Machine-learning estimates, not calculations

Formula; Case; Theory; Remark; -1/-2 charge-state transition energy above the VBM [eV]
monoclinic HfO2; complex of a Sc_Hf substitution and Ta in place of one Hf atom; ML-HSE06; shallow levels aren't counted; 5.39